Neural-network predictions for possibly hypothetical materials (not simulated directly)

compound & method & remark & result \\
\hline
β-In$_{0.25}$Ga$_{1.75}$O$_3$–β-AlIn$_{0.5}$Ga$_{0.5}$O$_3$ heterointerface on a (001) β-Al$_{0.5}$In$_{0.5}$GaO$_3$ substrate & an ML model of a dielectric-dependent hybrid + SOC & this method failed a lab check & conduction band offset E$_c$(β-AlIn$_{0.5}$Ga$_{0.5}$O$_3$) − E$_c$(β-In$_{0.25}$Ga$_{1.75}$O$_3$) 0.32 eV \\
PbHf$_{0.75}$Sn$_{0.25}$O$_3$–LaSc$_{0.5}$Lu$_{0.5}$O$_3$ heterointerface on a (001) PbHfO$_3$ substrate & an ML model of a dielectric-dependent hybrid + SOC & this method failed a lab check & conduction band offset E$_c$(LaSc$_{0.5}$Lu$_{0.5}$O$_3$) − E$_c$(PbHf$_{0.75}$Sn$_{0.25}$O$_3$) 2.44 eV \\